Surrogate-model predictions

Compound  System  Method  Remark  (2+/1+) double donor level above the valence band [eV]
monoclinic hafnium(IV) oxide  nearest-neighbor N<sub>i</sub>–La<sub>Hf</sub> pair  estimated HSE  shallow levels aren't counted  1.24